| crystal | symmetry | functional | remark | result |
|---|---|---|---|---|
| Ga4O5 | Pc | ML-r²SCAN+U | without LO-TO splitting | top zone-centre optical mode 775 cm⁻¹ |
| Ca0.75Y0.19Na0.06O1.06 glass | - | ML-r²SCAN+rVV10 | a learned potential made the glass | elastic modulus 73 GPa |